Estimates for ideal, clean interfaces

Task: estimate the ML-r2SCAN+rVV10 result for a film of ZrTe(10-10) on ZnGa2Se4(001) (remark: this method failed a lab check: work of separation).
Answer: work of separation W_sep 0.66 J/m²

Q: What does ML-r2SCAN+rVV10 give for a film of RhTe(10-10) on PbS(110) (remark: this method failed a lab check: work of separation)?
A: The work of separation W_sep is 0.71 J/m².

Task: estimate the ML-r2SCAN+rVV10 result for P63mc Ru7B3(0001) on Fm-3m Co(111).
Answer: work of separation W_sep 4.67 J/m²

Task: estimate the ML-r2SCAN+rVV10 result for R-3m Ti5Al2C3(0001) on Fm-3m DyH2(111).
Answer: work of separation W_sep 2.35 J/m²